Machine-learning estimates, not calculations

## alpha-quartz SiO2 (space group P3221), Li on Si's site next to Sr on Si's site
surrogate HSE results
remark: shallow levels aren't counted
charge-state transition level (3−/4−) under the CBM: 2.35 eV

## diamond cubic Si (space group Fd-3m), zinc at a substitutional site complexed with an iron interstitial (Zn_{Si}–Fe_{i})
surrogate HSE results
remark: shallow levels aren't counted
charge-state transition level (0/−) under the CBM: 0.51 eV